However they are worded, all statements below give machine-learned estimates of the named method's results, not calculations or measurements. Some random noise has been added.

Note that the ML-r2SCAN relaxed separation energy per unit area for an overlayer of Na(110) on B-terminated ZrB2(0001) (aluminium diboride type) with 9.0 atoms of Cl per square nanometre at the buried interface (remark: not checked against measurements) is 1.1 J m⁻².
Property: work of separation (relaxed, with the impurity staying on whichever surface gives the lower energy); system: a film of Bi(0001) on Ta2Si(101) (CuAl2 type) with 10.6 atoms/nm² of H at the interface (remark: this method has passed no lab check, and failed one on pairs that react); ML-r2SCAN+rVV10 value: 0.9 J m⁻².
Density functional theory with ML-r2SCAN puts the impurity-modified work of separation for Ga2O3(100) (β-gallia structure) coated with Rh(111), with 1/2 ML of N at the boundary (remark: not checked against measurements) at 0.1 J m⁻².
The predicted relaxed separation work (lower of the values for leaving the impurity on the film or on the substrate) for Ti(0001) deposited over a sheet density of 8.8e14 O atoms per cm² on WC-terminated W2C(110) (ζ-Fe2N type) (remark: not checked against measurements), using ML-r2SCAN, is 3.5 J m⁻².
The ML-r2SCAN relaxed work of adhesion for the interface between TiN(001) and Ta-terminated Ta2AlC(0001) (211 MAX type) containing 9.2 atoms of C per square nanometre (remark: not checked against measurements) is 1.3 J m⁻².
Using ML-r2SCAN, we find that the work of separation (relaxed separated slabs minus the joined interface, per unit area, with the impurity on its preferred side) for the Ir(001)/TiN(001) (rock salt type) stack with a sheet density of 1.0e15 Mn atoms per cm² between the layers (remark: not checked against measurements) is 2.9 J m⁻².
The predicted work of separation after relaxation for an overlayer of NiAl(110) on N-terminated TaN(11-21) (ε-TaN structure) with 3/4 ML of H at the buried interface (remark: this method has passed no lab check, and failed one on pairs that react), using ML-r2SCAN+rVV10, is about 1.4 J m⁻².
When the Ru(0001)-on-Si-terminated La2SiO5(010) (X1 oxyorthosilicate type) interface carrying 11.3 C atoms per square nanometre (remark: this method failed a lab check: a work of adhesion's change between two substrates) is treated with ML-r2SCAN+rVV10, the relaxed separation work is about 1.1 J m⁻².
We report the ML-r2SCAN work of adhesion (energy per area to part the interface into relaxed surfaces, leaving the impurity where the energy is lower) for TiN(001) in contact with OsO2(110) (rutile type) across an interface containing an amount of C equivalent to 0.20 ML (remark: not checked against measurements) as about 2.1 J m⁻².
Method: ML-r2SCAN; property: relaxed separation work; structure: Cu(111) on VB(101) (CrB type) with 1.5 atoms of B per square nanometre where the two meet (remark: not checked against measurements); value: 3.4 J m⁻².
